Hf3ZnP2PbO13 (C2/c)
functional: ML-DFT-r2SCAN
ε∞ (r2SCAN): 3.8

Be8SnTe10 (P2221)
functional: ML-DFT-r2SCAN
ε∞ (r2SCAN): 8

Ga2Al2Sb3As (C2)
functional: ML-r2SCANh
high-frequency dielectric constant: 11

Ba4Sr8Mg2Te2O21 (Fm-3m)
functional: ML-DFT-r2SCAN
high-frequency dielectric constant: 3.6

K2SrCr2O8 (R-3m)
functional: ML-DFT-r2SCAN
high-frequency dielectric constant: 3.1

Cs8(N3)7(OH) (Pmm2)
functional: ML-HSE06, on the structure from r2SCAN
HSE06 electronic dielectric constant: 2.5

TiAl10Bi6S26 (P-1)
functional: ML-DFT-HSE06
high-frequency dielectric constant: 6.9

BeInAlSiP4 (I-4)
functional: ML-DFT-r2SCAN
ε∞ (r2SCAN): 9